Output of a DFT surrogate for known or invented materials.

crystal	space group	method	resistivity at 300 K [μΩ cm]
orthorhombic Al8Au5Cu15Ga4	Pmmm, No. 47	ML-DFT-PBEsol	10.0
hexagonal RhTiTm	P-62m, No. 189	ML-DFT-r2SCAN	109
orthorhombic Cu6Ga6Zr	Immm, No. 71	ML-DFT-PBEsol	13.2
cubic BCo3FeSc	F-43m, No. 216	ML-DFT-PBEsol	51